Crystal, Space group, Theory, Estimated band gap [eV]
rhombohedral CsO6ReSr2, "R-3, rhombohedral", ML-HSE06, 3.55